CaMgAg2Ga2(10-11) (space group #164)
functional: ML-RPBE
RPBE ΔE_ads(*H): -0.04 eV

K2Na2IrO4 (space group #14)
functional: ML-DFT (r2SCAN)
formation enthalpy: -1.40 eV/atom

melt-quenched amorphous In–Ga–W–O (27.7 at.% In, 6.8 at.% Ga, 3.4 at.% W and 62 at.% O)
functional: ML-DFT (r2SCAN)
remark: a learned potential made the glass
DC dielectric constant: 16.2

monolayer GaS on VN(100)
functional: ML-r2SCAN+rVV10
work of adhesion W_adh for rigid separation: 0.49 J m⁻²

Sc2Pt2O7 (space group #227), neutral vacant O site, oxygen-rich environment
functional: ML-DFT (r2SCAN)
formation enthalpy: 2.84 eV

Sc8CO3N3 (space group #166)
functional: ML-DFT (r2SCAN)
electrical resistivity at 300 K: 24.0 μΩ cm

melt-quenched amorphous Hf–Ga–La–O (16.2 at.% Hf, 11 at.% Ga, 9.6 at.% La and 63.2 at.% O)
functional: ML-r2SCAN+rVV10
remark: a learned potential made the glass
formation energy: -3.28 eV/atom

melt-quenched amorphous Ta–Si–Al–O (14.6 at.% Ta, 11.5 at.% Si, 5.7 at.% Al and 68.2 at.% O)
functional: ML-DFT (r2SCAN)
remark: a learned potential made the glass
formation energy: -2.95 eV/atom

RhAsSe (space group #198)
functional: ML-r2SCAN+D4
modulus of rigidity (G): 94 GPa

β-AlGaO3/β-Ga2O3 on β-In0.25Ga1.75O3(001)
functional: an ML model of a dielectric-dependent hybrid with spin–orbit coupling
remark: this method failed a lab check
valence band offset ΔEv (positive if lower in β-Ga2O3): -0.09 eV

Sb2O3(100)–Cd(0001) interface
functional: ML-r2SCAN+rVV10
remark: this method failed a lab check
ideal work of separation: 0.25 J m⁻²

tetragonal Y2BiO2(001)/cubic KCl(100) junction
functional: ML-r2SCAN+rVV10
remark: this method failed a lab check
ideal work of separation: 0.41 J m⁻²

melt-quenched amorphous Zr30.5Sc3.4O66.1
functional: ML-r2SCAN with HSE06's shift
remark: a learned potential made the glass; this method failed a lab check
predicted Tauc gap: 5.08 eV

Na4CdP2 (space group #166)
functional: ML-r2SCAN+rVV10
electron effective mass m*: 0.258 m0

Zn4Ga4CO12 (space group R3m)
functional: ML-DFT (r2SCAN)
K0: 178 GPa

Ga2AlAsTe2S (space group #8)
functional: ML-r2SCAN+rVV10
formation enthalpy: -0.55 eV/atom